ML estimates for known or invented materials (not simulated directly).

ML-r2SCAN gives Dy4O5S (space group P-3m1, No. 164) a heat of formation of -3.70 eV atom⁻¹.
ML-r2SCAN+rVV10 gives In2Nb3TaC2 (space group P3m1, No. 156) a heat of formation of -0.52 eV atom⁻¹.
ML-r2SCAN predicts that CaSr2TeO6 (space group C2/m, No. 12) has a heat of formation of -2.61 eV atom⁻¹.
ML-r2SCAN predicts that GaYCa3Sb4 (space group Pca21, No. 29) has a heat of formation of -1.07 eV atom⁻¹.
ML-r2SCAN predicts that Pd3YP2 (space group C2/m, No. 12) has a heat of formation of -0.97 eV atom⁻¹.
ML-r2SCAN gives SnGaHf4N2 (space group P-6m2, No. 187) a heat of formation of -1.16 eV atom⁻¹.
ML-r2SCAN+rVV10 gives C2H7O8P2Yb (space group P-1, No. 2) a heat of formation of -1.58 eV atom⁻¹.
ML-rev-vdW-DF2 gives AuRb4I3 (space group C2/c, No. 15) a heat of formation of -1.17 eV atom⁻¹.
ML-r2SCAN predicts that Ni3TiGe2 (space group Pnma, No. 62) has a heat of formation of -0.44 eV atom⁻¹.
ML-HSE06+D3 gives Cr2BAs3Te4 (space group P3m1, No. 156) a heat of formation of -0.14 eV atom⁻¹.
ML-r2SCAN predicts that Ga5Si (space group P2/m, No. 10) has a heat of formation of 0.13 eV atom⁻¹.
ML-r2SCAN predicts that NbHfMg2N4 (space group P2/m, No. 10) has a heat of formation of -1.42 eV atom⁻¹.
ML-r2SCAN gives Be2SnSiAs4 (space group I-4) a heat of formation of -0.25 eV atom⁻¹.
ML-r2SCAN+U gives GeSiS3O12 (space group P21/m, No. 11) a heat of formation of -1.64 eV atom⁻¹.
ML-rev-vdW-DF2 gives IrTl4Nb3S3Br12Cl6 (space group C2, No. 5) a heat of formation of -0.92 eV atom⁻¹.
ML-r2SCAN predicts that SnGe17Sb (space group P3m1, No. 156) has a heat of formation of 0.06 eV atom⁻¹.